Q: What does ML-r²SCAN+U and HSE06 give for Mn3ClF5 (space group Cmmm)?
A: The ε_inf is 2.56.

Task: estimate the ML-r2SCAN result for CdKAsO₄ (space group No. 62).
Answer: clamped-ion permittivity ε∞ computed with the r2SCAN functional 3.02

Task: estimate the ML-r2SCAN result for TaMg₂N₃ (space group No. 15).
Answer: clamped-ion permittivity ε∞ computed with the r2SCAN functional 5.93

Q: What does ML-HSE06 give for Hf₃P₄ (space group No. 220)?
A: The ε_inf is 21.3.

Q: What does ML-r2SCAN give for CrCuS₂ (space group No. 11)?
A: The clamped-ion permittivity ε∞ computed with the r2SCAN functional is 10.1.

Task: estimate the ML-r2SCAN result for Cd₃LaPSe₃ (space group No. 160).
Answer: ε_inf 7.31

Q: What does ML-r²SCAN+U and HSE06 give for ZnFeTiP₃O₁₂ (space group No. 161)?
A: The ε_inf is 3.30.

Q: What does ML-HSE06 give for Cr₄MnZnSe₈ (space group No. 216)?
A: The ε_inf is 8.9.